Machine-learning estimates, not calculations

trigonal CaI2(0001) with an antifluorite Rh2P(111) overlayer / ML-r2SCAN+rVV10 (remark: this method failed a lab check: work of separation) / work per unit area to separate the interface into two free surfaces: 0.4 J m-2
trigonal ZrS2(0001) with a rhombohedral Ti8C5(0001) overlayer / ML-r2SCAN+rVV10 (remark: this method failed a lab check: work of separation) / work per unit area to separate the interface into two free surfaces: 2.8 J m-2
P42/mnm IrO2(100) on P4/mmm MnIr(112) / ML-r2SCAN+rVV10 / work per unit area to separate the interface into two free surfaces: 3.49 J m-2
cubic Li2Te(111) with a tetragonal CoSn2(110) overlayer / ML-r2SCAN+rVV10 (remark: this method failed a lab check: work of separation) / work per unit area to separate the interface into two free surfaces: 0.53 J m-2
hexagonal Mg(0001) with a tetragonal Mo5Ge3(101) overlayer / ML-r2SCAN+rVV10 / work per unit area to separate the interface into two free surfaces: 2.19 J m-2
rhombohedral InSe(0001) with a CsCl-type NdZn(100) overlayer / ML-r2SCAN+rVV10 (remark: this method failed a lab check: work of separation) / work per unit area to separate the interface into two free surfaces: 1.75 J m-2
orthorhombic TaNi3(010) with a L12 ThRh3(110) overlayer / ML-r2SCAN+rVV10 / work per unit area to separate the interface into two free surfaces: 4.95 J m-2
cubic RuSi(100) with a rhombohedral ZnCO3(10-14) overlayer / ML-r2SCAN+rVV10 / work per unit area to separate the interface into two free surfaces: 0.74 J m-2
tetragonal SnO(001) with a cubic Co2MnSi(110) overlayer / ML-r2SCAN+rVV10 (remark: this method failed a lab check: work of separation) / work per unit area to separate the interface into two free surfaces: 1.43 J m-2
cubic Xe(110) with a hexagonal FeSn(20-21) overlayer / ML-r2SCAN+rVV10 (remark: this method failed a lab check: work of separation) / work per unit area to separate the interface into two free surfaces: 0.2 J m-2
tetragonal Hf3Ge2(110) with a η′-Cu6Sn5(100) overlayer / ML-r2SCAN+rVV10 / work per unit area to separate the interface into two free surfaces: 2.96 J m-2
orthorhombic Ta3N5(001) with a tetragonal MoO2(100) overlayer / ML-r2SCAN+rVV10 (remark: this method failed a lab check: work of separation) / work per unit area to separate the interface into two free surfaces: 1.26 J m-2
tetragonal VNi3(001) with a tetragonal Nb5Ge3(110) overlayer / ML-r2SCAN+rVV10 / work per unit area to separate the interface into two free surfaces: 4.65 J m-2
CsCl-type TbZn(110) with a CsCl-type HoHg(110) overlayer / ML-r2SCAN+rVV10 / work per unit area to separate the interface into two free surfaces: 2.44 J m-2
Si-ended 312 MAX-type Ti3SiC2(0001) with a K(110) overlayer / ML-r2SCAN+rVV10 (remark: this method has passed no lab check, and failed one on pairs that react) / reversible work per unit area to separate the interface into two free surfaces: 1.24 J m-2
pyrochlore Lu2Sn2O7(110) with a cuprite Cu2O(110) overlayer / ML-r2SCAN+rVV10 / work per unit area to separate the interface into two free surfaces: 1.29 J m-2
rhombohedral NaHF2(01-12) with a double perovskite Ca3WO6(10-1) overlayer / ML-r2SCAN+rVV10 / work per unit area to separate the interface into two free surfaces: 0.95 J m-2
CaCu5-type YCo5(10-10) with a tetragonal CoSn2(101) overlayer / ML-r2SCAN+rVV10 / work per unit area to separate the interface into two free surfaces: 2.86 J m-2
rhombohedral PdCoO2(01-15) with a tetragonal Ta2Ni(110) overlayer / ML-r2SCAN+rVV10 / work per unit area to separate the interface into two free surfaces: 4.69 J m-2
L21 Co2MnAl(111) with a trigonal NiTe2(0001) overlayer / ML-r2SCAN+rVV10 / work per unit area to separate the interface into two free surfaces: 2.84 J m-2
CuAl2-type Mo2B(101) with a Pt3Sn(111) overlayer / ML-r2SCAN+rVV10 (remark: this method has passed no lab check, and failed one on pairs that react) / reversible work per unit area to separate the interface into two free surfaces: 3.94 J m-2
P-62m Pd2Ge(10-10) on Cmcm ScSi(010) / ML-r2SCAN+rVV10 / work per unit area to separate the interface into two free surfaces: 2.88 J m-2
I41md TaP(101) on Im-3m Li(111) / ML-r2SCAN+rVV10 / work per unit area to separate the interface into two free surfaces: 2.67 J m-2
I41/amd Sn(101) on Fd-3m YRh2(111) / ML-r2SCAN+rVV10 / work per unit area to separate the interface into two free surfaces: 3.29 J m-2